{"compound": "amorphous La46Hf32Al22 oxynitride with 39% N", "method": "ML-r2SCAN+rVV10", "remark": "a learned potential made the glass", "elastic modulus [GPa]": 102}
{"compound": "a-Sb₀.₇₃Te₀.₁₄S₀.₁₃", "method": "ML-r2SCAN+rVV10", "remark": "a learned potential made the glass", "elastic modulus [GPa]": 27.4}
{"compound": "amorphous Si82Zr18 oxynitride with 18% N", "method": "ML-r2SCAN+rVV10", "remark": "a learned potential made the glass", "elastic modulus [GPa]": 93}
{"compound": "a-S₀.₄₃Ge₀.₂₆Te₀.₂₃Se₀.₀₈", "method": "ML-r2SCAN+rVV10", "remark": "a learned potential made the glass", "elastic modulus [GPa]": 16.2}
{"compound": "amorphous S14Te86", "method": "ML-r2SCAN+rVV10", "remark": "a learned potential made the glass", "elastic modulus [GPa]": 18.7}
{"compound": "a-La₀.₃₅N₀.₂₉O₀.₁₈Si₀.₁₈ (ρ = 2.765 g/cm³)", "method": "ML-r2SCAN+rVV10", "remark": "a learned potential made the glass", "elastic modulus [GPa]": 102}
{"compound": "amorphous As41S35Cl24", "method": "ML-r2SCAN+rVV10", "remark": "a learned potential made the glass", "elastic modulus [GPa]": 15.7}
{"compound": "a-La₀.₅Si₀.₄₂Ti₀.₀₈O₁.₇₅", "method": "ML-r2SCAN+rVV10", "remark": "a learned potential made the glass", "elastic modulus [GPa]": 78}
{"compound": "a-Hf₀.₇Al₀.₁₇Mg₀.₁₃O₁.₇₈", "method": "ML-r2SCAN+rVV10", "remark": "a learned potential made the glass", "elastic modulus [GPa]": 150}
{"compound": "amorphous Fe₀.₅₂B₀.₂₇Zr₀.₂₁ alloy", "method": "ML-DFT-r2SCAN", "remark": "a learned potential made the glass; the modulus is about 15% above a fully relaxed glass's", "elastic modulus [GPa]": 153}
{"compound": "amorphous Ti52Al29Bi12Sr7 oxide", "method": "ML-r2SCAN+rVV10", "remark": "a learned potential made the glass", "elastic modulus [GPa]": 110}
{"compound": "a-Mg-La-Sc-Si-O (cation ratio Mg:La:Sc:Si = 41:25:18:16)", "method": "ML-r2SCAN+rVV10", "remark": "a learned potential made the glass", "elastic modulus [GPa]": 103}
{"compound": "amorphous strontium magnesium oxynitride (Mg/(Sr+Mg) = 0.19, N/(N+O) = 0.21)", "method": "ML-r2SCAN+rVV10", "remark": "a learned potential made the glass", "elastic modulus [GPa]": 55}
{"compound": "amorphous W₀.₅₃Ti₀.₂B₀.₁₆Zr₀.₁₁ alloy", "method": "ML-DFT-r2SCAN", "remark": "a learned potential made the glass; the modulus is about 15% above a fully relaxed glass's", "elastic modulus [GPa]": 176}
{"compound": "amorphous Si31H26P43 at 2.561 g/cm³", "method": "ML-r2SCAN+rVV10", "remark": "a learned potential made the glass", "elastic modulus [GPa]": 98}
{"compound": "amorphous Ni41B40Hf19 oxide", "method": "ML-r2SCAN+rVV10", "remark": "a learned potential made the glass", "elastic modulus [GPa]": 91}
{"compound": "a-Si₀.₆₃Al₀.₂₅Zr₀.₁₂O₁.₈₈", "method": "ML-r2SCAN+rVV10", "remark": "a learned potential made the glass", "elastic modulus [GPa]": 77}
{"compound": "a-As₀.₃₇Te₀.₂₉Sb₀.₁₉Ge₀.₁₅", "method": "ML-r2SCAN+rVV10", "remark": "a learned potential made the glass", "elastic modulus [GPa]": 27.4}
{"compound": "amorphous Sn75Zn13Ga7Si5 oxide", "method": "ML-r2SCAN+rVV10", "remark": "a learned potential made the glass", "elastic modulus [GPa]": 122}
{"compound": "amorphous Co₀.₅Al₀.₂₇B₀.₂₃ alloy", "method": "ML-DFT-r2SCAN", "remark": "a learned potential made the glass; the modulus is about 15% above a fully relaxed glass's", "elastic modulus [GPa]": 188}
{"compound": "a-Se₀.₅₆Ti₀.₂₉In₀.₁₅", "method": "ML-r2SCAN+rVV10", "remark": "a learned potential made the glass", "elastic modulus [GPa]": 43.0}
{"compound": "a-Ba₀.₈₁P₀.₁₉O₁.₂₉", "method": "ML-r2SCAN+rVV10", "remark": "a learned potential made the glass", "elastic modulus [GPa]": 39.0}
{"compound": "a-Si₀.₇₂Al₀.₂Zr₀.₀₈", "method": "ML-DFT-r2SCAN", "remark": "a learned potential made the glass; the modulus is about 15% above a fully relaxed glass's", "elastic modulus [GPa]": 105}
{"compound": "a-InZnGaOx (In:Zn:Ga = 80:14:6)", "method": "ML-r2SCAN+rVV10", "remark": "a learned potential made the glass", "elastic modulus [GPa]": 108}